ML-DFT (r2SCAN) gives BaCa2Mg3Zn2Ni9 in P6_3/mmc an interband ε2 (1.5 eV) of 21.6.
ML-DFT (r2SCAN) predicts that HfZrNb2Si2 in I4mm has an interband ε2 (1.5 eV) of 27.4.